Machine-learning estimates, not calculations

When C_O-Fᵢ in ferroelectric orthorhombic HfO₂ is calculated with ML-estimated hybrid DFT (HSE06) (remark: shallow levels aren't counted), the (-/0) defect level above the top of the valence band is 3.34 eV.
We ran ML-predicted hybrid DFT (HSE06) on F_C-Sc_C in 4H-SiC (remark: shallow levels aren't counted) and found that its (+/2+) defect level above the top of the valence band is 1.3 eV.
We ran ML-hybrid DFT (HSE06) on C_Al-La_Al in wurtzite AlN and found that its Eb (isolated defects minus complex) for neutral pair from neutral constituents is 1.13 eV.
We ran ML-estimated hybrid DFT (HSE06) on Pt_Si-Feᵢ in c-Si (remark: shallow levels aren't counted) and found that its (0/+) defect level above the top of the valence band is 0.46 eV.
We ran estimated hybrid DFT (HSE06) on Mg on Al's site next to Ti on Al's site in θ-Al2O3 (space group C2/m) and found that its Eb (isolated defects minus complex) for Mg_Al⁻ + Ti_Al⁰ ⇌ (Mg_Al-Ti_Al)⁻ is 0.1 eV.
When Coᵢ-Hᵢ in monoclinic Ga₂O₃ is calculated with ML-hybrid DFT (HSE06), the Eb (isolated defects minus complex) for Coᵢ⁺ + Hᵢ⁺ + 2 e⁻ ⇌ (Coᵢ-Hᵢ)⁰ is -0.01 eV.
We ran surrogate hybrid DFT (HSE06) on B on Zr's site next to B on Zr's site in monoclinic ZrO2 (space group P21/c) and found that its Eb (isolated defects minus complex) for neutral pair from neutral constituents is 1.44 eV.